Machine-learning estimates, not calculations

Calculations on As substituting for C adjacent to Al substituting for Si in 4H-silicon carbide with ML-DFT-HSE06 yield a pair binding energy (> 0 is attractive) for (Al_Si–As_C)[0] from Al_Si[1-] + As_C[1+] of 0.53 eV.
With surrogate DFT-HSE06, we obtain for Be on Al's site next to interstitial N in wurtzite AlN [P63mc] a pair binding energy (> 0 is attractive) for neutral defects of 2.89 eV.
With surrogate DFT-HSE06, we obtain for a F interstitial adjacent to Ba substituting for Ga in gallium nitride (GaN) a pair binding energy (> 0 is attractive) for (Ba_Ga–F_i)[1-] from Ba_Ga[0] + F_i[1-] of 1.16 eV.
With ML-DFT-HSE06, we obtain for P substituting for O adjacent to P substituting for Hf in monoclinic hafnium oxide [P2_1/c] a pair binding energy (> 0 is attractive) for neutral defects of 4.12 eV.
With ML-DFT-HSE06, we obtain for K substituting for Al adjacent to Cd substituting for Al in theta-alumina [C2/m] a pair binding energy (> 0 is attractive) for neutral defects of 0.72 eV.
Calculations on Cu on Ga's site next to Sc on Ga's site in β-Ga2O3 [C2/m] with ML-estimated DFT-HSE06 yield a pair binding energy (> 0 is attractive) for (Cu_Ga–Sc_Ga)[1-] from Cu_Ga[1-] + Sc_Ga[0] of 0.09 eV.
Calculations on a vacancy of Zn next to interstitial Mn in ZnTe [F-43m] with ML-predicted DFT-HSE06 yield a pair binding energy (> 0 is attractive) for (V_Zn–Mn_i)[1+] from V_Zn[1-] + Mn_i[2+] of 1.65 eV.
With surrogate DFT-HSE06, we obtain for Na substituting for B adjacent to La substituting for B in cubic boron nitride a pair binding energy (> 0 is attractive) for (La_B–Na_B)[1-] from La_B[0] + Na_B[1-] of 1.41 eV.
With ML-estimated DFT-HSE06, we obtain for Zr substituting for In adjacent to Cl substituting for O in cubic indium oxide a pair binding energy (> 0 is attractive) for neutral defects of -0.59 eV.
With ML-estimated DFT-HSE06, we obtain for an O-on-Ti antisite defect adjacent to Ni substituting for Ti in rutile titanium dioxide [P4_2/mnm] a pair binding energy (> 0 is attractive) for (Ni_Ti–O_Ti)[2+] from Ni_Ti[0] + O_Ti[2+] of 0.36 eV.
With ML-estimated DFT-HSE06, we obtain for a Be interstitial adjacent to a substitutional Be impurity in cubic diamond (carbon) a pair binding energy (> 0 is attractive) for Fermi level at the valence band maximum of 2.97 eV.
Calculations on a Cu interstitial adjacent to Re substituting for Zr in monoclinic zirconia [P2_1/c] with ML-predicted DFT-HSE06 yield a pair binding energy (> 0 is attractive) for (Re_Zr–Cu_i)[2-] from Re_Zr[1-] + Cu_i[1-] of 0.84 eV.
Calculations on Te substituting for O adjacent to Sr substituting for Hf in HZO (HfZrO4) [Pc] (modeled as an ordered alloy) with surrogate DFT-HSE06 yield a pair binding energy (> 0 is attractive) for (Sr_Hf–Te_O)[2+] from Sr_Hf[2-] + Te_O[4+] of 2.3 eV.
With estimated DFT-HSE06, we obtain for a Co interstitial adjacent to N substituting for F in fluorite calcium fluoride a pair binding energy (> 0 is attractive) for (N_F–Co_i)[3+] from N_F[1+] + Co_i[2+] of -0.01 eV.
Calculations on a C interstitial adjacent to Ta substituting for W in 2H-tungsten diselenide with ML-estimated DFT-HSE06 yield a pair binding energy (> 0 is attractive) for (Ta_W–C_i)[1+] from Ta_W[1-] + C_i[2+] of 1.17 eV.
Calculations on a Ni interstitial adjacent to B substituting for La in rhombohedral lanthanum aluminate with surrogate DFT-HSE06 yield a pair binding energy (> 0 is attractive) for neutral defects of 2.02 eV.
With ML-estimated DFT-HSE06, we obtain for a Mn interstitial adjacent to a K interstitial in gallium phosphide (GaP) a pair binding energy (> 0 is attractive) for (K_i–Mn_i)[3+] from K_i[1+] + Mn_i[2+] of -0.53 eV.
Calculations on Zr substituting for Mg adjacent to Ga substituting for Mg in magnesium oxide (MgO) with ML-DFT-HSE06 yield a pair binding energy (> 0 is attractive) for (Ga_Mg–Zr_Mg)[1-] from Ga_Mg[1-] + Zr_Mg[0] of 0.58 eV.
With ML-estimated DFT-HSE06, we obtain for Sn substituting for Ga adjacent to Re substituting for In in IGZO (InGaZnO4) [P2/m] (modeled as an ordered alloy) a pair binding energy (> 0 is attractive) for (Re_In–Sn_Ga)[1+] from Re_In[0] + Sn_Ga[1+] of 0 eV.
With ML-predicted DFT-HSE06, we obtain for Sc substituting for Mo adjacent to Ag substituting for Mo in 2H-molybdenum disulfide a pair binding energy (> 0 is attractive) for neutral defects of 0.64 eV.
Calculations on S substituting for O adjacent to F substituting for O in hexagonal germanium dioxide with ML-DFT-HSE06 yield a pair binding energy (> 0 is attractive) for (F_O–S_O)[1-] from F_O[1-] + S_O[0] of 0.7 eV.
Calculations on interstitial Si adjacent to a Cu interstitial in silicon (Si) with ML-estimated DFT-HSE06 yield a pair binding energy (> 0 is attractive) for (Cu_i–Si_i)[2+] from Cu_i[1+] + Si_i[1+] of 0.35 eV.
With surrogate DFT-HSE06, we obtain for a vanadium interstitial adjacent to N substituting for O in hafnium silicate (HfSiO4) [I4_1/amd] a pair binding energy (> 0 is attractive) for Fermi level at the valence band maximum of -3.28 eV.
With ML-estimated DFT-HSE06, we obtain for Be on Si's site next to Mg on Si's site in α-quartz SiO2 [P3221] a pair binding energy (> 0 is attractive) for (Be_Si–Mg_Si)[3-] from Be_Si[1-] + Mg_Si[2-] of -0.77 eV.